Surrogate-model predictions for known or invented materials:

ML-r2SCAN+rVV10 run on Pb (001) in contact with RuSi (110) (remark: this method failed a lab check) finished: interfacial work of separation = 1.4 J m⁻²
ML-r2SCAN+rVV10 run on Pd(001) on TiO2(100) (rutile structure) (remark: this method failed a lab check) finished: interfacial work of separation = 0.9 J m⁻²
ML-r2SCAN+rVV10 run on Be (0001) in contact with ZnAl2O4 (001) (remark: this method failed a lab check) finished: interfacial work of separation = 0.8 J m⁻²
ML-r2SCAN+rVV10 run on Nb (110) in contact with rock salt-structured TaN (110) (remark: this method failed a lab check) finished: interfacial work of separation = 4.4 J m⁻²
ML-r2SCAN+rVV10 run on Cu (111) in contact with NaF (110) (remark: this method failed a lab check) finished: interfacial work of separation = 0.5 J m⁻²
ML-r2SCAN+rVV10 run on Au (001) in contact with PdSi (111) (remark: this method failed a lab check) finished: interfacial work of separation = 2.5 J m⁻²
ML-r2SCAN+rVV10 run on Sr(001) on TaN-ended Ta2N(11−21) (ε-Fe2N structure) (remark: this method failed a lab check) finished: interfacial work of separation = 1.6 J m⁻²
ML-r2SCAN+rVV10 run on Ag (111) in contact with V-terminated V3Si (001) (remark: this method failed a lab check) finished: interfacial work of separation = 2.6 J m⁻²
ML-r2SCAN+rVV10 run on Re (0001) in contact with LaAlO3 (11−20) (remark: this method failed a lab check) finished: interfacial work of separation = 1.5 J m⁻²
ML-r2SCAN+rVV10 run on NiAl (110) in contact with Li2CO3 (001) (remark: this method failed a lab check) finished: interfacial work of separation = 0.4 J m⁻²
ML-r2SCAN+rVV10 run on Zr (0001) in contact with Na2O (110) (remark: this method failed a lab check) finished: interfacial work of separation = 2.0 J m⁻²
ML-r2SCAN+rVV10 run on Pt (111) in contact with TaSi2 (0001) (remark: this method failed a lab check) finished: interfacial work of separation = 5.2 J m⁻²